ML-HSE06 gives Mg6In3CuF16 in P-1 a high-frequency dielectric constant of 2.68.

ML-r²SCAN gives Mn3In5 intermetallic in Cmcm, #63 a heat of formation of 0.00 eV/atom.

ML-r²SCAN predicts that the crystalline Lu/HfO2 interface, with 4.5 interfacial O atoms per nm² (remark: a learned potential made the glass; this method failed a lab check) has an effective workfunction Φ_eff of 3.37 eV.

ML-r²SCAN predicts that the (23-2) face of GdGa18B5N24 in P1, #1 has a surface formation energy of 1.48 J/m².

ML-r2SCAN+rVV10 gives NbFe2Rh7Au28 intermetallic in Immm, #71 a predicted bandgap energy of 0.00 eV.

ML-r2SCAN+U predicts that Na2FeRhO4 in P2/m has a bulk modulus K of 130 GPa.

ML-r²SCAN predicts that Cd5OS4 in I-4 has a bulk modulus K of 68 GPa.

ML-r²SCAN predicts that the Ga–Sc antisite pair in Eu2Ga3Sc3 intermetallic in P2_1/c, #14 (charge: 0) has an energy required to interchange two atoms on nearby lattice sites of 1.49 eV.

ML-r2SCAN+rVV10 with HSE06 band edges gives Cu3Au(111) on top of PbWO4(101) a Schottky barrier to the conduction band of 2.07 eV.

ML-r2SCAN+rVV10 predicts that the IrTe2–1L ZrS3 interface has a work of separation without relaxation of 0.28 J/m².

ML-r2SCAN+rVV10 gives Na2Cd2PbCl10 (sodium cadmium lead chloride) in P4_122, #91 a predicted bandgap energy of 1.76 eV.

ML-r²SCAN gives YB2 on CdTe(110) an interfacial energy γ of 0.49 J/m².

ML-HSE06 predicts that Ba2SrSb2 (barium strontium antimonide) in P2/m, #10 has a predicted bandgap energy of 1.10 eV.

ML-r²SCAN gives a-Hf0.92Ta0.08O1.242N0.532 (remark: a learned potential made the glass) an ε(0) of 23.3.

ML-r2SCAN+rVV10 predicts that the (100) face of KLu3O5 (potassium lutetium oxide) in C2/m, #12 has an IP of 4.06 eV.

ML-r2SCAN+rVV10 gives CaTi2O4(001) on an AlInAs2(100) [zincblende (110)] substrate, coincidence cell 2 (remark: this method failed a lab check) a work of separation per unit area of 1.32 J/m².

ML-r2SCAN+rVV10 predicts that the (10-11) surface of Ti4C2SbS in P-6m2 has an E_vac − EF of 3.87 eV.

ML-r²SCAN gives the (0001) face of Mg4Ca2O3 (magnesium calcium oxide) in P-3m1, #164 an E_vac − EF of 3.88 eV.

ML-r²SCAN predicts that La3AsS6 in Cmc2_1, #36 has a mh* of 2.00 mₑ.

ML-TASK predicts that Sc2Si4O11 in P-3m1, #164 has a predicted bandgap energy of 5.74 eV.

ML-HSE06 gives La4Si3O12 in R-3 a static k value of 19.4.

ML-r2SCAN with HSE06 band edges predicts that a substitutional P impurity at the N site in Y4GaN5 (yttrium gallium nitride) in R-3m, #166 (remark: further charges may be stable) has a (+1/0) level relative to the valence band maximum of 0.60 eV.

ML-RPBE predicts that the (0001) surface of Ti3Pd2AuBN2 in P3m1 has a DFT-RPBE adsorption energy E_ads of H of 0.06 eV.

ML-r²SCAN gives GaP(001) with an ErPt3 overlayer an interfacial energy γ of 0.37 J/m².